Crystal & Symmetry & Theory & Result \\
\hline
TaFe$_4$B$_2$ & Cmmm, no. 65 & ML-r2SCAN & RMS Fermi velocity 4.55 ×10⁵ m/s \\
(01-12)-oriented Sr$_3$(ScO$_3$)$_2$ surface & R-3c, no. 167 & ML-r2SCAN & isotropic part of the surface stress tensor (positive for tension) 0.66 N/m \\